Surrogate-model predictions

Lu on Hf's site next to Re on Hf's site in monoclinic HfO2 (P21/c) was studied in ML-estimated HSE06, where its binding energy (positive if they attract) (Lu_Hf(-1) + Re_Hf(+1) → Lu_Hf–Re_Hf(0)) equals 0.31 eV.
Within ML-estimated HSE06, a complex of a substitutional Cl impurity at the Si site and a vacancy on the Si sublattice in 4H-SiC (P63mc) is found to have a binding energy (positive if they attract) (Cl_Si(0) + v_Si(-1) → Cl_Si–v_Si(-1)) of 2.63 eV.
Within surrogate HSE06, a complex of interstitial H and interstitial N in monoclinic ZrO2 (P21/c) is found to have a binding energy (positive if they attract) (H_i(+1) + N_i(+3) → H_i–N_i(+4)) of -0.13 eV.
A complex of a substitutional As impurity at the N site and a substitutional Te impurity at the N site in AlN was studied in surrogate HSE06, where its binding energy (positive if they attract) (As_N(+1) + Te_N(+1) → As_N–Te_N(+2)) equals 0.1 eV.
Within surrogate HSE06, a complex of a substitutional W impurity at the B site and interstitial C in c-BN is found to have a binding energy (positive if they attract) (W_B(+2) + C_i(0) → W_B–C_i(+2)) of 2.03 eV.
Within ML-HSE06, a complex of a substitutional C impurity at the Ti site and a substitutional Hf impurity at the Ti site in rutile TiO2 is found to have a binding energy (positive if they attract) (Fermi level at mid-gap) of 0.12 eV.
Within ML-estimated HSE06, a complex of a substitutional Mg impurity at the Ga site and interstitial Fe in GaAs is found to have a binding energy (positive if they attract) (Fermi level at the valence band's top) of 0.5 eV.
Within surrogate HSE06, a complex of a substitutional As impurity at the In site and interstitial N in InP is found to have a binding energy (positive if they attract) (As_In(0) + N_i(-1) → As_In–N_i(-1)) of 0.8 eV.
Within ML-HSE06, Ga on Si's site next to interstitial Cl in diamond cubic Si (Fd-3m) is found to have a binding energy (positive if they attract) (Ga_Si(-1) + Cl_i(+1) → Ga_Si–Cl_i(0)) of 0.76 eV.
Within ML-HSE06, a complex of a substitutional As impurity at the N site and a substitutional F impurity at the N site in GaN is found to have a binding energy (positive if they attract) (Fermi level at mid-gap) of 0.21 eV.
A complex of a substitutional As impurity at the Si site and a substitutional Na impurity at the Si site in low quartz (SiO2) was studied in ML-HSE06, where its binding energy (positive if they attract) (As_Si(-1) + Na_Si(-3) → As_Si–Na_Si(-4)) equals -1.33 eV.
A complex of a substitutional Sc impurity at the Cu site and a substitutional Y impurity at the Cu site in Cu2O (Pn-3m) was studied in surrogate HSE06, where its binding energy (positive if they attract) (between neutral defects) equals -0.8 eV.